Learned estimates of DFT results for materials that may not exist (not first-principles results).

Within ML-r²SCAN+rVV10, bilayer CoNiS4 (remark: this method failed a lab check) is found to have an ideal work of separation of 0.791 J/m2.